Source of all values: a machine-learned model estimating the named method's output, not calculations or measurements. Some random noise has been added.

Note that the ML-r2SCAN relaxed film-substrate work of separation for In2O3(11-20) (corundum structure) covered first with 12.0 atoms of Cl per square nanometre and then with Pt(111) (remark: not checked against measurements) is about 0.5 J/m².
The short answer is that the ML-r2SCAN dopant segregation energy for a single S interstitial sitting between the Zn (hcp) film and the Si(111) surface (remark: an idealized interface) is -2.2 eV.
For the work of separation (relaxed separated slabs minus the joined interface, per unit area, with the impurity on its preferred side) of Pd(001)/SrMoO3(110) (cubic perovskite structure) with 4.5e14 N atoms per square centimetre between film and substrate (remark: this method has passed no lab check, and failed one on pairs that react), ML-r2SCAN+rVV10 yields 1.6 J/m2.
Result for an interstitial F atom and one Cu atom in an interstitial position in adjacent positions in the CeO2 (Fm-3m) lattice, ML-HSE06 level, neutral-pair binding energy (positive when the pair is more stable than its separate neutral parts): about 2.65 eV.
The ML-HSE06 data give the neutral-interstitial binding energy for one Ag atom in an interstitial position bound to a single Zn3V defect in Si (Fd-3m) as about 3.50 eV.
With ML-HSE06, the binding energy (separated minus paired, all defects neutral) for Zr at a site normally held by Ga next to S on the O sublattice in InGaZnO4 (P2/m) is -0.3 eV.
With the ML-r2SCAN functional, the interfacial dopant segregation energy for the Bi-on-Si substitution sitting between the Cd film and the Si(001) surface (remark: an idealized interface) works out to about -2.10 eV.
Going by ML-r2SCAN, the relaxed work of adhesion for the Al(111)/HfC(110) (rock salt structure) interface with 6.0e14 S atoms per square centimetre (remark: not checked against measurements) should be 2.0 J/m².
The ML-HSE06 pair binding energy for the Co_i defect immediately neighbouring an interstitial Zr atom in anatase TiO2 (remark: all defects neutral) is 0.0 eV.
The ML-HSE06 neutral binding energy (referenced to the two isolated neutral defects, positive if pairing is favoured) for GeO2 (P42/mnm) with the Cu-on-Ge substitution sitting right next to an extra Ag atom between lattice sites is 3.80 eV.
In the ML-HSE06 description of the Cr-on-Si substitution and substitutional Ba on the Si site side by side in SiGe, the binding energy (cost of moving the two defects far apart, all species neutral) is 0.55 eV.
As for C occupying one Ge site adjacent to an interstitial Pt atom in rutile GeO2, the neutral complex binding energy with ML-HSE06 comes out at about 4.2 eV.
[ML-HSE06] The neutral-pair binding energy for the first-neighbour pair formed by substitutional Ru on the Ge site and an extra H atom between lattice sites in germanium is 2.13 eV.
The pair stabilization energy (energy saved by combining two neutral defects into a neutral complex) that ML-HSE06 assigns to substitutional Zn in the first coordination shell of the Zr_i defect in C (Fd-3m) is about 6.6 eV.
Turning to one P atom in place of a host As atom in the first coordination shell of the Ru-on-Ga substitution in zinc-blende GaAs (remark: all defects neutral), the ML-HSE06 pair binding energy amounts to about 0.1 eV.
